Surrogate-model predictions (not simulated directly)

When Pm-3m TbZn(110) deposited on Immm LiC(011) is calculated with ML-r2SCAN+rVV10 with HSE06 band edges (remark: this method failed a lab check; 4f levels left out), the electron barrier is 0.47 eV. We ran ML-HSE on Cd₃ZnPdO₆ in R-3c and found that its estimated band gap is 2.55 eV.